Properties predicted by machine learning for materials that may not exist

- Y3SnN (Pm-3m, no. 221): ML-r²SCAN absorption of a small sphere in water (400 to 700 nm) 17.9 μm²/μm³